| Crystal | Space group | Case | Functional | Result |
|---|---|---|---|---|
| Li6AcLaAl2O10 | R3m, No. 160 | - | ML-DFT-r2SCAN | zero point energy 70.0 meV/atom |
| C16H28MnP10O10 | P-1, No. 2 | - | ML-r²SCAN+rVV10 shifted to the HSE06 gap | estimated onset above band gap 0.674 eV |
| Cs3RbTl8Co4Br24 | P21/c, No. 14 | - | ML-r²SCAN+U+rVV10 | Curie Weiss temperature -16 K |
| Ca3EuBr8 | I4/mmm, No. 139 | - | ML-r²SCAN+rVV10 | magnetisation 0.210 T |
| Li2PbThSe4 | P-42m, No. 111 | - | ML-r²SCAN+SOC | conduction spin splitting coefficient α 0.4699 eV Å |
| ScZr2Pd2 | P4/mbm, No. 127 | - | ML-DFT-r2SCAN | width of hyperbolic range 0.000 eV |
| Cs6In4Te9Pd6 | Pba2, No. 32 | - | ML-r²SCAN+rVV10 and r²SCAN | size of hydrostatic d 0.73 pC/N |
| KMgZn2(BO3)2F | P-1, No. 2 | at T = 300 K | ML-DFT-r2SCAN | isochoric heat capacity 2.34 MJ/(m³ K) |
| Ca2RuF8 | C2/m, No. 12 | - | ML-r²SCAN and HSE06 | strongest infrared line's intensity 812 km/mol |
| Fm-3m LaSb(100) on P63/mmc ScTe(10-10) | - | - | ML-r²SCAN+rVV10 | contact potential 0.22 eV |
| BaCa2(CO3)2F2 | Cmcm | - | ML-DFT-HSE06 | density 3.52 g/cm³ |
| Li2ZnO2 | P63/mmc, No. 194 | - | ML-r²SCAN+rVV10 | density 3.87 g/cm³ |
| PaNp4O10 | I4/m | - | ML-r²SCAN+U | spin polarisation of current 100 % |
| HoTaW | P-3, No. 147 | - | ML-DFT-r2SCAN | absorption of a small sphere in water (400 to 700 nm) 12.8 μm²/μm³ |
| InAgVF6 | P312, No. 149 | at T = 300 K | ML-r²SCAN+U | median free path (heat carriers) 6.2 nm |
| YZr6SnPd2Pt14 | R3m | - | ML-DFT-r2SCAN | width of hyperbolic range 0.000 eV |
| MnFe14Ge | R-3m, No. 166 | - | ML-DFT-r2SCAN | unscreened plasma energy of free electrons 4.41 eV |
| SrCuMnTe3 | P21/m, No. 11 | - | ML-r²SCAN+rVV10 | states at Fermi level 0.455 per eV per atom |
| Mg8SbTe4Se3 | P-3, No. 147 | - | ML-r²SCAN+rVV10 | resistivity times mean free path along best axis 51.9 ×10⁻¹⁶ Ω m² |
| LaSiGa3 | R-3m, No. 166 | - | ML-DFT-r2SCAN | reflectance (450 nm) 62.9 % |
| Ni4RhAlAs | P4/mmm | - | ML-DFT-r2SCAN | lowest plasmon 18.5 eV |
| K2CaH4 | I4/mmm, No. 139 | - | ML-DFT-r2SCAN | electronic polarisability 11.8 Å³ per formula unit |
| Ta5VCo6 | Immm | - | ML-DFT-r2SCAN | states at Fermi level 0.516 per eV per atom |
| SrAg2SiSe4 | I222 | - | ML-r²SCAN+rVV10 and r²SCAN | largest longitudinal g 32 mV m/N |